# Surrogate-model predictions for real and hypothetical materials (not calculations)

According to ML-DFT-r2SCAN, amorphous Sb49Ca45Al6 oxynitride with 21% N (remark: a learned potential made the glass) has a predicted gap with tail states of 2.43 eV.
At the ML-DFT-r2SCAN level, amorphous Si62Cu34La4 oxynitride with 16% N (remark: a learned potential made the glass) shows a predicted gap with tail states of 2.59 eV.